{"compound": "LaZr gate on a-ZrO2", "method": "ML-r²SCAN", "remark": "a learned potential made the glass; this method failed a lab check", "effective work function (EWF) [eV]": 3.6}
{"compound": "crystalline MoSrC2 gate on a-HfO2, with 4.5 interfacial O atoms per nm²", "method": "ML-r²SCAN", "remark": "a learned potential made the glass; this method failed a lab check", "effective work function (EWF) [eV]": 3.6}
{"compound": "crystalline Ca on amorphous Al2O3", "method": "ML-r²SCAN", "remark": "a learned potential made the glass; this method failed a lab check", "effective work function (EWF) [eV]": 3.2}
{"compound": "MoPd gate on a-HfSiO4", "method": "ML-r²SCAN", "remark": "a learned potential made the glass; this method failed a lab check", "effective work function (EWF) [eV]": 4.6}
{"compound": "crystalline W3Ta on amorphous Al2O3 with 2 O/nm² between them", "method": "ML-r²SCAN", "remark": "a learned potential made the glass; this method failed a lab check", "effective work function (EWF) [eV]": 4.3}
{"compound": "Sr3Ru on amorphous Al2O3", "method": "ML-r²SCAN", "remark": "a learned potential made the glass; this method failed a lab check", "effective work function (EWF) [eV]": 3.2}
{"compound": "crystalline Hf3CdN4 gate on a-HfO2", "method": "ML-r²SCAN", "remark": "a learned potential made the glass; this method failed a lab check", "effective work function (EWF) [eV]": 3.9}
{"compound": "Ni3Hf on amorphous HfSiO4", "method": "ML-r²SCAN", "remark": "a learned potential made the glass; this method failed a lab check", "effective work function (EWF) [eV]": 4.2}
{"compound": "Nb3Mn on amorphous SiO2", "method": "ML-r²SCAN", "remark": "a learned potential made the glass; this method failed a lab check", "effective work function (EWF) [eV]": 3.9}
{"compound": "AuSr gate on a-Al2O3", "method": "ML-r²SCAN", "remark": "a learned potential made the glass; this method failed a lab check", "effective work function (EWF) [eV]": 3.3}
{"compound": "Au3W gate on a-Al2O3, with 4.5 interfacial O atoms per nm²", "method": "ML-r²SCAN", "remark": "a learned potential made the glass; this method failed a lab check", "effective work function (EWF) [eV]": 5.7}
{"compound": "Os3Ta gate on a-Al2O3, with 2 interfacial O atoms per nm²", "method": "ML-r²SCAN", "remark": "a learned potential made the glass; this method failed a lab check", "effective work function (EWF) [eV]": 4.5}
{"compound": "Rh3Zr gate on a-ZrO2", "method": "ML-r²SCAN", "remark": "a learned potential made the glass; this method failed a lab check", "effective work function (EWF) [eV]": 4.4}
{"compound": "largely disordered La3Ru on amorphous HfO2", "method": "ML-r²SCAN", "remark": "a learned potential made the glass; this method failed a lab check", "effective work function (EWF) [eV]": 3.3}
{"compound": "crystalline WBa on amorphous HfO2 with 7 O/nm² between them", "method": "ML-r²SCAN", "remark": "a learned potential made the glass; this method failed a lab check", "effective work function (EWF) [eV]": 3.3}
{"compound": "Y3Mo gate on a-HfO2", "method": "ML-r²SCAN", "remark": "a learned potential made the glass; this method failed a lab check", "effective work function (EWF) [eV]": 3.3}